compound	space group	theory	maximum longitudinal piezoelectric voltage coefficient [mV m/N]
HfMgBa$_{3}$TeO$_{9}$	P6$_{3}$mc, hexagonal	ML-r2SCAN	15
GdSc3O6	C2	ML-r2SCAN and HSE06	10